Machine-learning estimates for materials that may not exist:

Calculations on melt-quenched amorphous In2O3-ZnO-SnO2 (molar ratio 39.9:46.2:14) with ML-r2SCAN+rVV10 (remark: a learned potential made the glass) yield an elastic modulus of 107 GPa.